Estimates, from a fitted model

ML-estimated formation energy [eV atom⁻¹]:
TcPdO4 (I4_1/a, no. 88) -1.16
KPd -0.03
PbI4 (Pbca, no. 61) -0.32
P2Sn3 -0.14
Ce3Mn22Pt2Rh2 -0.24
Cs2K3Tm3WBr18 -1.87
RhFe2 -0.11
CaPNO4 -2.28
KB5.47N0.2 (Pm-3m, no. 221) -0.21
MoH5B5Br3 -0.32
PtRe -0.17
RbLiSeO4 (P6_3, no. 173) -1.66
AgGa3Te5 -0.40
Li3O4 -1.37
Co3Sn0.93In1.07S2 -0.40
Rb2CrS4 -1.02